Task: estimate the ML-r²SCAN result for HfIr3 on Cd2SeTe(001).
Answer: interface energy 0.91 J/m2

Q: What does ML-r²SCAN give for the Y₂C/SiGe(110) metal-semiconductor junction?
A: The interface energy is -0.66 J/m2.

Task: estimate the ML-r²SCAN result for the ScCu/β-Ga₂O₃(100) metal-semiconductor junction.
Answer: interface energy -4.79 J/m2

Q: What does ML-r²SCAN give for the HfRh₃/Si(110) metal-semiconductor junction?
A: The interface energy is -1.09 J/m2.

Task: estimate the ML-r²SCAN result for the TaNi₂Ga/6H-SiC(0001̄) metal-semiconductor junction.
Answer: interface energy 1.67 J/m2

Q: What does ML-r²SCAN give for the V₃B₂/InAlP₂(001) metal-semiconductor junction?
A: The interface energy is 0.97 J/m2.

Task: estimate the ML-r²SCAN result for the HfGa₂/4H-SiC(0001̄) metal-semiconductor junction.
Answer: interface energy 1.81 J/m2

Q: What does ML-r²SCAN give for the Cr₃Si/O-terminated diamond(111) metal-semiconductor junction?
A: The interface energy is -3.74 J/m2.

Task: estimate the ML-r²SCAN result for the Ni/GaSb(110) metal-semiconductor junction.
Answer: interface energy 0.67 J/m2

Q: What does ML-r²SCAN give for the Nb₃Ga/InP(001) metal-semiconductor junction?
A: The interface energy is -0.18 J/m2.

Q: What does ML-r²SCAN give for the WIr/InP(001) metal-semiconductor junction?
A: The interface energy is 0.86 J/m2.

Q: What does ML-r²SCAN give for the Ti₃Pd₅/ZnSe(110) metal-semiconductor junction?
A: The interface energy is 0.48 J/m2.